{"compound": "HfZrTa4Mn2O16", "space_group": "No. 119", "method": "ML-r²SCAN+U", "phonon free energy Fph(200 K) [meV per atom]": 55.5}
{"compound": "Mg3Ga9Tb36N", "space_group": "No. 8", "system": "at a temperature of 300 K", "method": "ML-DFT (r2SCAN)", "median relaxation time τ of the heat carriers [ps]": 13.2}
{"compound": "Mg2ScCo", "space_group": "No. 216", "method": "ML-DFT (r2SCAN)", "spin polarization P at the Fermi energy [%]": -3}
{"compound": "LiMnCl3", "space_group": "No. 221", "method": "ML-r²SCAN+U", "Curie–Weiss θ [K]": -67}
{"compound": "Si2Sn3Ge2Te9", "space_group": "No. 66", "system": "at a temperature of 300 K", "method": "ML-r²SCAN+rVV10", "heat-capacity-weighted anharmonic linewidth-to-frequency ratio in percent": 3.30}
{"compound": "Pt2PbGeS4", "space_group": "I-42m", "method": "ML-DFT (r2SCAN)", "polaronic electron mass [m_e]": 0.55}
{"compound": "GdYAl8Ir", "space_group": "No. 12", "method": "ML-DFT (r2SCAN)", "total solar absorptance of an opaque surface [%]": 40.7}
{"compound": "Sr2ScGaS5", "space_group": "No. 36", "system": "at a temperature of 300 K", "method": "ML-DFT (r2SCAN)", "lattice contribution to the thermal conductivity [W/(m K)]": 2.66}
{"compound": "AcBiO2F2", "space_group": "P-4m2", "system": "neutral F vacancy, F-rich", "method": "ML-DFT (r2SCAN)", "defect formation energy without geometry optimisation [eV]": 5.9}
{"compound": "Ba2AuSe", "space_group": "No. 63", "method": "ML-r²SCAN+rVV10", "predicted band-gap energy (incl. SOC) [eV]": 0.00}
{"compound": "Cs3BiCl6 (cesium hexachlorobismuthate(III))", "space_group": "No. 2", "method": "ML-r²SCAN+rVV10", "electron effective mass for density of states calculations [m_e]": 3.2}
{"compound": "Sr2Mg6Ni3", "space_group": "No. 47", "method": "ML-DFT (r2SCAN)", "ε″ (interband, 1.25 eV)": 23.8}
{"compound": "PtAg64", "space_group": "No. 166", "method": "ML-DFT (r2SCAN)", "elastic anisotropy (universal index)": 0.69}
{"compound": "Ti2Rh5Al", "space_group": "No. 55", "method": "ML-DFT (r2SCAN)", "ε″ (interband, 1 eV)": 33.1}
{"compound": "Ba5Sb4(001) deposited on Mg2V2O7(010)", "method": "ML-r²SCAN+rVV10", "minimum interfacial distance [angstrom]": 2.58}
{"compound": "GdS2 (gadolinium disulfide)", "space_group": "No. 14", "system": "at a temperature of 300 K", "method": "ML-r²SCAN+rVV10", "Γ_4ph as a percentage of Γ_total for heat-carrying phonons": 5.08}
{"compound": "La4Sc2NbSn3", "space_group": "No. 99", "method": "ML-DFT (r2SCAN)", "C33 [GPa]": 90}
{"compound": "Ce3LiSnS7", "space_group": "No. 173", "method": "ML-DFT (r2SCAN)", "max. thickness-mode k² [%]": 11.90}
{"compound": "BaPd3Ni8Si3Sb2", "space_group": "P4/mmm", "method": "ML-DFT (r2SCAN)", "maximum local moment m_max [μB]": 0.194}
{"compound": "K3As (potassium arsenide)", "space_group": "No. 194", "method": "ML-DFT (r2SCAN)", "elastic anisotropy (universal index)": 0.65}
{"compound": "SnSb2O6", "space_group": "R3", "method": "ML-r²SCAN+rVV10 and r²SCAN", "highest infrared-active longitudinal optical mode frequency [1/cm]": 745}
{"compound": "CuCa2InSe4", "space_group": "No. 8", "method": "ML-r²SCAN+rVV10", "phonon free energy Fph(1000 K) [meV per atom]": -453}
{"compound": "La2Hf2O5S2", "space_group": "No. 139", "system": "at a temperature of 300 K", "method": "ML-r²SCAN+rVV10", "median MFP of heat-carrying phonons [nm]": 58}
{"compound": "In21Ga7Co4Sb32", "space_group": "No. 9", "method": "ML-r²SCAN+rVV10 and r²SCAN", "largest thin-film piezoelectric coefficient e31,f [C/m2]": 0.153}